Within ML-r2SCAN, BeGaAlO4 in C222 is found to have a magnetic moment of 0.000 μB per atom. Within ML-r2SCAN, CoSeY₂ in Cmcm, No. 63 is found to have a magnetic moment of 0.001 μB per atom. Nb2Se3S3 in C2 was studied in ML-r²SCAN+rVV10, where its magnetic moment equals 0.000 μB per atom. BaZn(AsO4)(OH) in P212121 was studied in ML-r2SCAN, where its magnetic moment equals 0.000 μB per atom. Within ML-r2SCAN, FeMnO₆Y₂ in P2₁/c, No. 14 is found to have a magnetic moment of 0.002 μB per atom. Within ML-r2SCAN, Ba₂RhSi in P4/nmm, No. 129 is found to have a magnetic moment of 0.017 μB per atom. Pt₂Y₃ in P4₂/mnm, No. 136 was studied in ML-r2SCAN, where its magnetic moment equals 0.002 μB per atom. P₂ScZr₂ in P4/mbm, No. 127 was studied in ML-r²SCAN+rVV10, where its magnetic moment equals 0.000 μB per atom. S₄Sc₃Se₂U₃ in R3m, No. 160 was studied in ML-r2SCAN, where its magnetic moment equals 0.001 μB per atom. Within ML-r²SCAN+U, BaNbO₅Sr₂ in I4/mcm, No. 140 is found to have a magnetic moment of 0.001 μB per atom. B₄Ga₂LaMo₃ in P-6m2, No. 187 was studied in ML-r2SCAN, where its magnetic moment equals 0.000 μB per atom. Bi₂O₇V₂ in Ima2, No. 46 was studied in ML-r2SCAN, where its magnetic moment equals 0.144 μB per atom. AsO₄Si₂ in R-3m, No. 166 was studied in ML-r²SCAN+rVV10, where its magnetic moment equals 0.000 μB per atom. Within ML-r2SCAN, Au₅Cd₅Mg₂ in C2/m, No. 12 is found to have a magnetic moment of 0.000 μB per atom. Within ML-r2SCAN, Ca3Si6Ag6Ir3Pt5 in Pmm2 is found to have a magnetic moment of 0.000 μB per atom. Ag₃KO₁₂Ta₄ in R3c, No. 161 was studied in ML-r2SCAN, where its magnetic moment equals 0.000 μB per atom.